Estimates for ideal, clean interfaces

Formula & Theory & Remark & Work of separation W$_{sep}$ [J/m2] \\
\hline
Fe$_{3}$Al$_{2}$Si$_{4}$ (010) (Cmcm)/AlSb (110) (F$\bar{4}$3m) & ML-predicted r²SCAN+rVV10 & this method failed a lab check: work of separation & 1.69 \\
Y$_{5}$Si$_{3}$ (10$\bar{1}$0) (P6$_{3}$/mcm)/Na (100) (Im$\bar{3}$m) & ML-predicted r²SCAN+rVV10 & - & 0.9 \\
HfMo$_{2}$ (111) (Fd$\bar{3}$m)/TlI (010) (Cmcm) & ML-predicted r²SCAN+rVV10 & this method failed a lab check: work of separation & 1.42 \\
SrZnO$_{2}$ (001) (Pnma)/K$_{2}$Te (111) (Fm$\bar{3}$m) & ML-predicted r²SCAN+rVV10 & - & 0.5 \\